Sc13In4SnC3N (P-42m) was studied in ML-r²SCAN, where its Pugh's ductility index (B/G) equals 1.3.
Within ML-r²SCAN, ytterbium orthoborate (Pnma) is found to have a Pugh's ductility index (B/G) of 2.2.
C4H6EuN3O7 (P3221) was studied in ML-r2SCAN+rVV10, where its Pugh's ductility index (B/G) equals 2.5.
HfTi2As2 (P4/mbm) was studied in ML-r²SCAN, where its Pugh's ductility index (B/G) equals 1.8.
Within ML-r2SCAN+rVV10, La2TeS2 (Immm) is found to have a Pugh's ductility index (B/G) of 2.7.
Co2Al (Cmcm) was studied in ML-r²SCAN, where its Pugh's ductility index (B/G) equals 1.8.
Within ML-r²SCAN, LuAl6Co5Si2Ru2 (I4/mmm) is found to have a Pugh's ductility index (B/G) of 1.5.
Within ML-r2SCAN+rVV10, C18H28Nb2O2 (Pccn) is found to have a Pugh's ductility index (B/G) of 1.8.